# Machine-learning estimates for real and hypothetical materials (not simulated directly)

According to ML-r²SCAN+U, triclinic Al4V2AsPO14 in P-1, No. 2 has a conduction-band effective mass of 14 m_0.